# Predictions of a model fitted to DFT for materials that may not exist (not calculations)

At the ML-r2SCAN level, the (As_S + S_As) defect complex in Dy2AsS (Pmmn) (charge: 0) shows a formation energy of a close antisite pair of 0.14 eV.

At the ML-r2SCAN level, the (Nb_Hf + Hf_Nb) defect complex in Hf3Ti10Mn6Nb3Fe2 (P-6m2) (charge: 0) shows a formation energy of a close antisite pair of -0.08 eV.

At the ML-r2SCAN level, the (Sr_Lu + Lu_Sr) defect complex in Sr2LuMoO6 (P21/c) (charge: 0) shows a formation energy of a close antisite pair of 1.69 eV.

According to ML-r2SCAN, the (Sc_B + B_Sc) defect complex in BSc3O6 (Ia-3) (charge: 0) has a formation energy of a close antisite pair of 1.66 eV.

At the ML-r2SCAN level, the (Y_Si + Si_Y) defect complex in V5SiY2 (I4/mcm) (charge: 0) shows a formation energy of a close antisite pair of 2.58 eV.

According to ML-r2SCAN, Y and Zn on each other's sites in Sr2Y12Zn7 (P-6) (charge: 0) has a formation energy of a close antisite pair of 1.49 eV.

At the ML-r2SCAN level, Sr and Zn on each other's sites in SrZnO2 (Pmc21) (charge: 0) shows a formation energy of a close antisite pair of 1.88 eV.

At the ML-r2SCAN level, Sb and Co on each other's sites in CoNi9Sb2 (P4/mmm) (charge: 0) shows a formation energy of a close antisite pair of 0.52 eV.

According to ML-r2SCAN, the (N_O + O_N) defect complex in gamma-tantalum oxide nitride (charge: 0) has a formation energy of a close antisite pair of 0.35 eV.

According to ML-r2SCAN, Cu and Mg on each other's sites in Cu3Mg (Cmcm) (charge: 0) has a formation energy of a close antisite pair of 0.48 eV.

At the ML-r2SCAN level, the (Ge_Ni + Ni_Ge) defect complex in Hf6NiGe2 (P-62m) (charge: 0) shows a formation energy of a close antisite pair of 1.32 eV.

At the ML-r2SCAN+rVV10 level, the (Bi_Te + Te_Bi) defect complex in Bi2Te2Se (R-3m) (charge: 0) shows a formation energy of a close antisite pair of 1.57 eV.

At the ML-r2SCAN+rVV10 level, the (Bi_Sb + Sb_Bi) defect complex in BiSb7Se12 (P2) (charge: 0) shows a formation energy of a close antisite pair of -0.08 eV.

According to ML-r2SCAN, the (Mg_Co + Co_Mg) defect complex in magnesium cobalt sulfide (Fd-3m) (charge: 0) has a formation energy of a close antisite pair of 1.14 eV.

At the ML-r2SCAN+rVV10 level, the (As_Se + Se_As) defect complex in diarsenic triselenide (P-1) (charge: 0) shows a formation energy of a close antisite pair of 1.34 eV.

According to ML-r2SCAN, the (Mg_Zn + Zn_Mg) defect complex in MgZn3Se4 (P-43m) (charge: 0) has a formation energy of a close antisite pair of -0.08 eV.

According to ML-r2SCAN, the (Sr_N + N_Sr) defect complex in SrCa2BiN3 (P21/m) (charge: 0) has a formation energy of a close antisite pair of 4.54 eV.

At the ML-r2SCAN level, the (La_Y + Y_La) defect complex in LaY3Se6 (P21/m) (charge: 0) shows a formation energy of a close antisite pair of 0.35 eV.

According to ML-r2SCAN, the (Co_S + S_Co) defect complex in SCoP (Pnma) (charge: 0) has a formation energy of a close antisite pair of 5.26 eV.

According to ML-r2SCAN, the (B_Ir + Ir_B) defect complex in YIr2B2C (I4/mmm) (charge: 0) has a formation energy of a close antisite pair of 3.88 eV.

At the ML-r2SCAN+rVV10 level, Ge and Si on each other's sites in Mg2GeSiN4 (I-4) (charge: 0) shows a formation energy of a close antisite pair of 0.10 eV.

According to ML-r2SCAN, the (Fe_Ga + Ga_Fe) defect complex in GaFe3O6 (R-3) (charge: 0) has a formation energy of a close antisite pair of 0.52 eV.

According to ML-r2SCAN, the (W_Te + Te_W) defect complex in TiWTeO6 (P-31c) (charge: 0) has a formation energy of a close antisite pair of 1.92 eV.

At the ML-r2SCAN level, the (Mo_Sc + Sc_Mo) defect complex in MoSc3N2 (P63/mmc) (charge: 0) shows a formation energy of a close antisite pair of 1.89 eV.

At the ML-r2SCAN level, the (Mg_Mo + Mo_Mg) defect complex in Y2MoMgO (P4/mmm) (charge: 0) shows a formation energy of a close antisite pair of 1.25 eV.

According to ML-r2SCAN, B and Co on each other's sites in Co2B7 (Pbam) (charge: 0) has a formation energy of a close antisite pair of 3.01 eV.

At the ML-r2SCAN level, the (Pt_La + La_Pt) defect complex in LaPtP (P-6m2) (charge: 0) shows a formation energy of a close antisite pair of 7.07 eV.

At the ML-r2SCAN level, the (Cd_Zr + Zr_Cd) defect complex in Zr2Cd (P63/mmc) (charge: 0) shows a formation energy of a close antisite pair of 0.93 eV.

At the ML-r2SCAN+rVV10 level, the (Te_O + O_Te) defect complex in In2OTe2 (I41md) (charge: 0) shows a formation energy of a close antisite pair of 2.35 eV.

According to ML-r2SCAN, the (Al_Ir + Ir_Al) defect complex in IrAl (Pm-3m) (charge: 0) has a formation energy of a close antisite pair of 4.41 eV.

At the ML-r2SCAN level, the (Bi_Mg + Mg_Bi) defect complex in Mg4BiO(PO4)3 (P21/m) (charge: 0) shows a formation energy of a close antisite pair of 1.59 eV.

At the ML-r2SCAN level, the (Al_Fe + Fe_Al) defect complex in Fe6AlSn (P4/mmm) (charge: 0) shows a formation energy of a close antisite pair of -0.05 eV.